- Mo (space group Im-3m), dilute Ir solute: ML-r²SCAN E_sol relative to the pure solute element 0.34 eV
- Hf (hafnium metal) (space group P6₃/mmc), single cobalt impurity atom: ML-r²SCAN E_sol relative to the pure solute element 1.07 eV